README: all listed values are machine-learned estimates of what the stated method would give and should not be cited as calculations or measurements. Some random noise has been added.

Surrogate r2SCAN+rVV10 puts the relaxed adhesion energy (work per area to split the interface, minimized over which surface keeps the impurity) for a film of La(001) on Nb2C(01-11) (anti-CdI2 structure) with Ti at a coverage of 1.50 ML at the interface (remark: this method has passed no lab check, and failed one on pairs that react) at 2.67 J/m².
Density functional theory with surrogate r2SCAN puts the relaxed film-substrate work of separation for a film of Cd(0001) on HfC(001) (rock salt structure) with S at 0.20 monolayer coverage at the interface (remark: not checked against measurements) at 0.53 J/m2.
Q: What is the surrogate r2SCAN+rVV10 interfacial work of separation (both surfaces relaxed, impurity retained by the one that binds it more strongly) for the In(101)-on-β-YF3-type YF3(111) interface carrying a sheet density of 7.6e14 Cl atoms per cm² (remark: this method failed a lab check: a work of adhesion's change between two substrates)? A: 0.68 J/m2.
The work of separation after relaxation for a layer of Pb(111) on a substrate of Al-ended Ti2AlC(0001) (211 MAX structure) with S at a coverage of 1.29 ML sandwiched between them (remark: not checked against measurements), according to surrogate r2SCAN, is 0.37 J/m².
[surrogate r2SCAN] The relaxed work of separation for an interface holding 10.0 atoms of Cl per square nanometre between TiN(001) and OsO2(110) (rutile structure) (remark: not checked against measurements) is about 0.3 J/m2.
Within the surrogate r2SCAN+rVV10 approximation, the work of separation after relaxation for a layer of Ni(111) on a substrate of IrO2(110) (rutile structure) with an amount of S equivalent to 0.20 ML sandwiched between them (remark: this method has passed no lab check, and failed one on pairs that react) takes the value about 2.02 J/m².
For a system consisting of a layer of NiAl(110) on a substrate of TiO2-ended cubic perovskite-type SrTiO3(001) with N at 7.7 atoms per nm² sandwiched between them (remark: not checked against measurements), the surrogate r2SCAN work of adhesion (energy per area to part the interface into relaxed surfaces, leaving the impurity where the energy is lower) is about 1.41 J/m².
Surrogate r2SCAN puts the separation energy per unit area (after relaxation, impurity kept on the side that minimizes the energy) for the Al3Sc(111)/C49-type TiSi2(001) stack with 0.85 ML of C between the layers (remark: not checked against measurements) at 2.0 J/m2.
In the surrogate r2SCAN+rVV10 description of Nb(110)/matlockite-type LaOCl(001) with Al at a coverage of 1/4 ML between film and substrate (remark: this method failed a lab check: a work of adhesion's change between two substrates), the work of separation is 0.5 J/m².
With surrogate r2SCAN+rVV10, the relaxed separation work (lower of the values for leaving the impurity on the film or on the substrate) for Rh(111)/IrO2(101) (rutile structure) with Mn at a dose of 8.2e14 cm^-2 between film and substrate (remark: this method has passed no lab check, and failed one on pairs that react) is about 3.8 J/m2.
With the surrogate r2SCAN functional, the work of separation (relaxed, with the impurity staying on whichever surface gives the lower energy) for the Sb(0001)/Mo-ended cubic perovskite-type SrMoO3(001) stack with O at a dose of 2.4e14 cm^-2 between the layers (remark: not checked against measurements) works out to 0.4 J/m².
The short answer is that the surrogate r2SCAN+rVV10 interfacial work of separation (both surfaces relaxed, impurity retained by the one that binds it more strongly) for TiAl(101) deposited over 6.5e14 atoms/cm² of Si on Al-ended 211 MAX-type Ti2AlN(0001) (remark: this method has passed no lab check, and failed one on pairs that react) is 2.37 J/m2.
